V<sub>6</sub>Ge<sub>5</sub> (space group Ibam) was studied in ML-DFT (PBEsol), where its bulk resistivity at room temperature equals 207 uOhm cm. Aluminum diffusion via vacancies in Al<sub>3</sub>GaAs<sub>4</sub> (space group P-43m) (ion charge: 3, path: the easiest) was studied in ML-r²SCAN on a learned potential's paths, where its E<sub>m</sub> equals 1.87 eV. CuPd(110) on SiC(110) (zinc blende structure) was studied in ML-r²SCAN+rVV10 with HSE06 band edges, where its electron barrier height equals 0.79 eV. amorphous Al44Ir29Cu27 oxide was studied in ML-r²SCAN with HSE06's shift (remark: a learned potential made the glass; this method failed a lab check), where its predicted Tauc bandgap E<sub>g</sub> equals 3.75 eV. RuMgLa<sub>2</sub>Ba<sub>3</sub> (space group P1) was studied in ML-r²SCAN+rVV10, where its B<sub>0</sub> equals 16.1 GPa. Within ML-r²SCAN+rVV10, Hg<sub>2</sub>Pt (11-20) (space group P-3m1) is found to have a workfunction of 4.49 eV. Within ML-hybrid DFT (HSE06), SrC<sub>2</sub>O<sub>5</sub> (space group Cm) is found to have an optical permittivity ε<sub>opt</sub> of 2.35. monolayer BiOI on Sn(101) was studied in ML-r²SCAN+rVV10 with HSE06 band edges (remark: this method failed a lab check), where its electron barrier height equals -0.37 eV. Within ML-r²SCAN+rVV10, HgCsS (110) (space group Cmcm) is found to have a valence band maximum below the vacuum level of 3.63 eV. Within ML-r²SCAN+rVV10, the interface between strontium(001) and potassium bromide (001) (remark: this method failed a lab check) is found to have an ideal work of separation (W<sub>sep</sub>) of 0.22 J/m^2. Within ML-HSE06 + spin-orbit coupling, In0.8125Ga0.1875As0.6875P0.3125/InAs on InP(001) (remark: this method failed a lab check) is found to have a valence band offset (first layer relative to the second layer) of -0.22 eV. InMnF<sub>5</sub> (space group Pbam) was studied in ML-r²SCAN+U, where its predicted band gap equals 2.56 eV.